Neural-network predictions for possibly hypothetical materials:

- amorphous hafnium strontium aluminum germanium oxide (Sr/(Hf+Sr+Al+Ge) = 0.21, Al/(Hf+Sr+Al+Ge) = 0.16, Ge/(Hf+Sr+Al+Ge) = 0.12): ML-r²SCAN+rVV10 (remark: a learned potential made the glass) density ρ 6.82 g/cc
- amorphous SiCaON (25.2 at.% Si, 18.3 at.% Ca, 32.2 at.% O and 24.3 at.% N): ML-r²SCAN+rVV10 (remark: a learned potential made the glass) density ρ 2.90 g/cc
- amorphous AlSiYON (18.4 at.% Al, 16.4 at.% Si, 4.3 at.% Y, 48.7 at.% O and 12.2 at.% N): ML-r²SCAN+rVV10 (remark: a learned potential made the glass) density ρ 3.18 g/cc
- amorphous Fe33Co48Ga19: ML-r²SCAN (remark: a learned potential made the glass) density ρ 8.28 g/cc
- amorphous Fe-N-Ti (31 at.% N and 31 at.% Ti, balance Fe): ML-r²SCAN (remark: a learned potential made the glass) density ρ 5.88 g/cc
- amorphous P-S-Na (28 at.% S and 19 at.% Na, balance P): ML-r²SCAN+rVV10 (remark: a learned potential made the glass) density ρ 2.93 g/cc
- amorphous IGTO (Sn:Ga:In = 62:29:9): ML-r²SCAN+rVV10 (remark: a learned potential made the glass) density ρ 6.33 g/cc
- amorphous tantalum hafnium oxide (Hf/(Ta+Hf) = 0.39): ML-r²SCAN+rVV10 (remark: a learned potential made the glass) density ρ 8.28 g/cc
- amorphous Hf52Al29Na19 oxide: ML-r²SCAN+rVV10 (remark: a learned potential made the glass) density ρ 6.83 g/cc
- amorphous Mg-Zr-Ti (28 at.% Zr and 21 at.% Ti, balance Mg): ML-r²SCAN (remark: a learned potential made the glass) density ρ 3.67 g/cc
- amorphous Fe-Co-Ga-Ta (12 at.% Co, 7 at.% Ga and 7 at.% Ta, balance Fe): ML-r²SCAN (remark: a learned potential made the glass) density ρ 8.80 g/cc
- amorphous zirconium titanium tantalum yttrium oxide (Ti/(Zr+Ti+Ta+Y) = 0.28, Ta/(Zr+Ti+Ta+Y) = 0.27, Y/(Zr+Ti+Ta+Y) = 0.09): ML-r²SCAN+rVV10 (remark: a learned potential made the glass) density ρ 5.87 g/cc
- amorphous Al38Ni38Sc13La11 oxide: ML-r²SCAN+rVV10 (remark: a learned potential made the glass) density ρ 4.46 g/cc
- amorphous Nb78Mo14Ta8 oxide: ML-r²SCAN+rVV10 (remark: a learned potential made the glass) density ρ 4.41 g/cc
- amorphous tantalum scandium aluminum silicon oxide (Sc/(Ta+Sc+Al+Si) = 0.37, Al/(Ta+Sc+Al+Si) = 0.12, Si/(Ta+Sc+Al+Si) = 0.08): ML-r²SCAN+rVV10 (remark: a learned potential made the glass) density ρ 5.81 g/cc
- amorphous zinc zirconium oxide (Zr/(Zn+Zr) = 0.46): ML-r²SCAN+rVV10 (remark: a learned potential made the glass) density ρ 5.55 g/cc